ML-r2SCAN+rVV10 shifted to the HSE06 gap predicts that cubic K6CdBr6Cl2 (space group Fm-3m) has an onset of direct absorption at 1 per μm of 5.04 eV.

ML-r2SCAN shifted to the HSE06 gap gives monoclinic BaInF5 (space group C2/c) an onset of direct absorption at 1 per μm of 7.52 eV.